Output of a DFT surrogate for real and hypothetical materials:

crystal  functional  remark  n-type Schottky barrier [eV]
tetragonal TiAl3 (112) on a monoclinic MgMoO4 (110) substrate  ML-r2SCAN+rVV10 with HSE06 band edges  this method failed a lab check  0.9
face-centered cubic Al (110) on an orthorhombic Li2PdO2 (001) substrate  ML-r2SCAN+rVV10 with HSE06 band edges  this method failed a lab check  0.9
tetragonal Sr2Nb5O9 (001) on a high-temperature BaSiO3 (001) substrate  ML-r2SCAN+rVV10 with HSE06 band edges  this method failed a lab check  1.5
cubic TiC (100) on a sulvanite-type Cu3VSe4 (110) substrate  ML-r2SCAN+rVV10 with HSE06 band edges  this method failed a lab check  1.0
orthorhombic ZrGe2 (010) on a tetragonal Sr2ZnN2 (110) substrate  ML-r2SCAN+rVV10 with HSE06 band edges  this method failed a lab check  0.1
B2 SmRh (111) on a cubic InSb (100) substrate  ML-r2SCAN+rVV10 with HSE06 band edges  this method failed a lab check; 4f levels left out  -0.1
rhombohedral Ti5Al2C3 (0001) on an InSe (0001) [P63/mmc] substrate  ML-r2SCAN+rVV10 with HSE06 band edges  this method failed a lab check  0.7
cubic FeCo (110) on a tetragonal BaTiO3 (110) substrate  ML-r2SCAN+rVV10 with HSE06 band edges  this method failed a lab check  0.0
face-centered cubic Pd (111) on a trigonal CaMg2As2 (10-11) substrate  ML-r2SCAN+rVV10 with HSE06 band edges  this method failed a lab check  0.9
P4/nmm HfSiS(001) on C2/m As2Te3(201)  ML-r2SCAN+rVV10 with HSE06 band edges  this method failed a lab check  0.2
rhombohedral Bi (0001) on a cubic ZnGa2O4 (110) substrate  ML-r2SCAN+rVV10 with HSE06 band edges  this method failed a lab check  0.7
tetragonal MnIr (112) on a hexagonal CdS (10-10) substrate  ML-r2SCAN+rVV10 with HSE06 band edges  this method failed a lab check  0.3
Pm-3m YZn(100) on C2/c BiNbO4(010)  ML-r2SCAN+rVV10 with HSE06 band edges  this method failed a lab check  0.4
tetragonal TiAlN2 (001) [rock salt (100)] on an orthorhombic Ag2SO4 (011) substrate  ML-r2SCAN+rVV10 with HSE06 band edges  this method failed a lab check  0.4
cubic FeRh (100) on a monoclinic MgGeO3 (110) substrate  ML-r2SCAN+rVV10 with HSE06 band edges  this method failed a lab check  0.6
tetragonal TiAl (110) on a hexagonal CdS (0001)B substrate, lattice match 2  ML-r2SCAN+rVV10 with HSE06 band edges  this method failed a lab check  0.2